Machine-learning estimates for known or invented materials

| Crystal | Functional | Remark | Result |
|---|---|---|---|
| Ru(0001) bonded to orthorhombic perovskite-structured LaGaO₃(120) | ML-r2SCAN+rVV10 with HSE06 band edges | - | n-type Schottky barrier 2.49 eV |
| amorphous Nb₂₉.₅O₆₄.₂N₆.₃ | ML-r2SCAN+rVV10 | a learned potential made the glass | E_form -2.71 eV per atom |